Rough figures, taken from calculations and perturbed at random.

For Fm-3m HfO2(111) on R3m InSe(0001), the approximate r²SCAN+rVV10 with HSE06 band edges conduction band lineup (film measured from the substrate) is about 1.6 eV.
If approximate r2SCAN is used for diffusion of the Ga_Ti-V_Ti complex in hcp titanium, the resulting upper-bound migration barrier for 3D percolation is 1.4 eV.
Question: For a N–Sc defect pair (N_i–Sc_Al) in aluminum nitride, what is the E_bind (energy cost of separating the pair) for (Sc_Al–N_i)^{×} formed from Sc_Al^{×} + N_i^{×} in approximate r2SCAN? Answer: 0.84 eV.
We report the approximate r2SCAN segregation energy E_seg from the In0.5Al0.5As interior for tellurium sitting on arsenic or phosphorus sites where the In0.5Al0.5As layer meets the underlying InP(001) (0.72 × 10¹⁴ atoms per square centimeter) as about -0.08 eV.
Q: What is the approximate PBE0 (1-/3-) charge transition level above the VBM for In on Hf's site next to Sn on Hf's site in monoclinic HfO2 (P21/c)? A: about 4.70 eV.
Density functional theory with approximate HSE06 puts the E_bind (energy cost of separating the pair) for neutral defects for C on O's site next to Ta on Hf's site in monoclinic HfO2 (P21/c) at 2.6 eV.
For a vacancy–Hf defect pair (V_Ge–Hf_Ge) in hexagonal germania (remark: v_Ge can rearrange into a lower defect), we find the approximate HSE06 E_bind (energy cost of separating the pair) for neutral defects to be about 1.95 eV.
For the Mo Σ9(114) GB with two O interstitials (sites 1 and 3), we find the approximate r2SCAN mean segregation energy ΔE_seg per point defect to be about -2.4 eV.
Within approximate r²SCAN+rVV10 with HSE06 band edges, the conduction band lineup (top layer measured from the bottom layer) for the 2D heterostructure PbBi2Te4/In2Se3-oct comes to 0.5 eV.
[approximate r2SCAN] The solute segregation energy ΔE_seg referenced to a bulk-like site in Ge for the Ge/Si0.25Ge0.75(001) heterojunction with an interfacial Ge or Si atom replaced by B (0.79 × 10¹⁴ atoms per square centimeter) (remark: the alloy is an ordered stand-in) is about 0.0 eV.
The approximate HSE06 value of the E_bind (energy cost of separating the pair) for neutral defects for Ta on Mo's site next to a vacancy of Mo in 2H-MoS2 (P63/mmc) is -0.03 eV.
The table lists the approximate r²SCAN+rVV10 with HSE06 band edges p-SBH for the TiSi2 (010) (Fddd)/monoclinic Bi2O3 (10-1) interface (remark: this method failed a lab check: a barrier's change between two metals on one substrate) as about 2.8 eV.
Applied to F on O's site next to N on O's site in Si2N2O (Cmc21) (remark: the host may rearrange around F_O(0)), approximate HSE06 gives the E_bind (energy cost of separating the pair) for neutral defects as 3.0 eV.
